These calculated values have been blurred a little, so none is exact

Task: estimate the approximate HSE06 result for a Ti_Hf substitution paired with a lithium interstitial in monoclinic HfO2 in P21/c.
Answer: binding energy (positive if they attract) (Fermi level at the host's own trapped hole's level) 0.31 eV

Q: What does approximate HSE06 give for one N atom in place of a host O atom and one Mg atom in place of a host Sc atom side by side in cubic Sc2O3 in Ia-3?
A: The complex binding energy for total charge -2 is -0.35 eV.

Q: What does approximate HSE06 give for the 1NN complex of an empty O lattice site with W at a site normally held by Hf in HfZrO4 in Pc (an ordered alloy)?
A: The binding energy (positive if they attract) (W_Hf(0) + v_O(+1) → W_Hf–v_O(+1)) is 0.47 eV.

Task: estimate the approximate HSE06 result for substitutional C on the Si site immediately neighbouring an interstitial H atom in silicon.
Answer: binding energy of the pair in charge state 0 1.52 eV